These calculated values have been blurred a little, so none is exact

crystal; symmetry; system; functional; remark; result
monoclinic hafnium dioxide; -; hafnium vacancy; approximate HSE06; "the host may rearrange around v_Hf(-1); v_Hf(-4) may not be converged"; trap level Et − Ev (-1/-4) 2.51 eV
4H-silicon carbide; P6_3mc, no. 186; complex formed by a substitutional germanium impurity at the silicon site and a substitutional boron impurity at the carbon site; approximate HSE06; -; association energy (EF at the CBM, energy released on pairing) 0.59 eV
MgO; Fm-3m; B on Mg's site next to Ti on Mg's site; approximate HSE06; "B_Mg–Ti_Mg(-2) has rearranged away from the named sites; the host may rearrange around B_Mg–Ti_Mg(-2); some electrons of B_Mg–Ti_Mg(-2) may be the host's own; B_Mg–Ti_Mg can rearrange into a lower defect"; trap level Et − Ev (-1/-2) 6.29 eV
β-silicon nitride; -; complex formed by interstitial oxygen and a substitutional oxygen impurity at the nitrogen site; approximate HSE06; "the host may rearrange around O_N(-3); some electrons of O_N(-3) may be the host's own; the host may rearrange around O_i(-2)"; association energy (EF at the CBM, energy released on pairing) -1.1 eV
diamond-cubic germanium; -; interstitial antimony diffusion, +1 charge state; approximate r2SCAN; -; E_mig for 3D diffusion 0.75 eV
monoclinic gallia; -; complex formed by a substitutional lithium impurity at the gallium site and a substitutional indium impurity at the gallium site; approximate HSE06; -; trap level Et − Ev (-1/-2) 1.56 eV
w-aluminum nitride; -; complex formed by a substitutional scandium impurity at the aluminum site and a substitutional boron impurity at the aluminum site; approximate HSE06; -; association energy (EF at the CBM, energy released on pairing) -0.05 eV
cubic yttrium(III) oxide; -; complex formed by a substitutional silicon impurity at the yttrium site and a substitutional silicon impurity at the yttrium site; approximate HSE06; the host may rearrange around Si_Y–Si_Y(0); association energy (Si_{Y}′ + Si_{Y}• ⇌ (Si_{Y}-Si_{Y})×, energy released on pairing) 0.84 eV
diamond-cubic carbon; -; interstitial zirconium diffusion, neutral; approximate HSE06; r2SCAN's barrier changed by +0.37 eV from the smaller supercell to the larger, so it may not be converged in the cell's size; E_mig for 3D diffusion 3.67 eV
alpha-aluminium oxide; R-3c, no. 167; complex formed by a substitutional zinc impurity at the aluminum site and a substitutional hafnium impurity at the aluminum site; approximate HSE06; -; association energy (Hf_{Al}× + Zn_{Al}′ ⇌ (Hf_{Al}-Zn_{Al})′, energy released on pairing) -0.05 eV
baddeleyite (zirconium oxide); -; complex formed by the oxygen vacancy and a substitutional niobium impurity at the zirconium site; approximate HSE06; -; association energy (Nb_{Zr}• + V_{O}•• ⇌ (Nb_{Zr}-V_{O})•••, energy released on pairing) -0.23 eV
h-boron nitride; -; complex formed by interstitial hydrogen and a substitutional carbon impurity at the boron site; approximate HSE06; -; trap depth Ec − Et (+2/0) 3.76 eV
hafnon (hafnium orthosilicate); -; complex formed by the hafnium vacancy and a substitutional fluorine impurity at the oxygen site; approximate HSE06; -; association energy (F_{O}• + V_{Hf}′′ ⇌ (F_{O}-V_{Hf})′, energy released on pairing) 2.05 eV
α-stannous oxide; P4/nmm, no. 129; complex formed by interstitial hydrogen and a substitutional nitrogen impurity at the oxygen site; approximate HSE06; -; association energy (EF at the VBM, energy released on pairing) 1.17 eV
wurtzite zinc(II) oxide; -; interstitial palladium diffusion, +1 charge state, unpaired electrons: 1; approximate r2SCAN; -; 2D migration barrier in the (0 0 1) plane 1.16 eV
bixbyite In2O3; Ia-3; Si on In's site next to Sn on In's site; approximate HSE06; -; association energy (neutral defects, energy released on pairing) -0.54 eV
ZB gallium(III) arsenide; -; complex formed by a substitutional oxygen impurity at the arsenic site and a substitutional copper impurity at the gallium site; approximate HSE06; -; association energy (neutral defects, energy released on pairing) 1.35 eV
alpha-quartz silicon dioxide; P3_221, no. 154; complex formed by a substitutional tin impurity at the silicon site and a substitutional carbon impurity at the silicon site; approximate HSE06; -; association energy (neutral defects, energy released on pairing) 0.52 eV
IGZO; P2/m, no. 10; complex formed by interstitial fluorine and a substitutional silicon impurity at the gallium site, atomically ordered alloy; approximate HSE06; "Si_Ga–F_i(+2) can rearrange into a lower defect; Si_Ga–F_i can rearrange into a lower defect; the host may rearrange around Si_Ga–F_i(+2); F_i(+1) can rearrange into a lower defect; F_i can rearrange into a lower defect"; association energy (Si_{Ga}• + F_{i}• ⇌ (Si_{Ga}-F_{i})••, energy released on pairing) -0.98 eV
2H-molybdenum(IV) sulfide; P6_3/mmc, no. 194; complex formed by a substitutional tantalum impurity at the molybdenum site and a substitutional oxygen impurity at the sulfur site; approximate HSE06; -; association energy (EF at midgap, energy released on pairing) 0.69 eV
α-gallium(III) nitride; -; complex formed by a substitutional lithium impurity at the gallium site and a substitutional indium impurity at the gallium site; approximate HSE06; -; trap level Et − Ev (+1/0) 0.32 eV
diamond cubic Si; Fd-3m; Bi on Si's site next to interstitial H; approximate HSE06; at or just beyond a band edge in HSE06; trap level Et − Ev (+2/0) -0.37 eV
hcp titanium; -; V_{Ti}-mediated In_{Ti} diffusion; approximate r2SCAN; -; 2D migration barrier in the (0 0 1) plane 0.5 eV
fluorite-type calcium fluoride; -; V_{Ca}-mediated Sn_{Ca} diffusion, neutral; approximate HSE06; -; E_mig for 3D diffusion 2.37 eV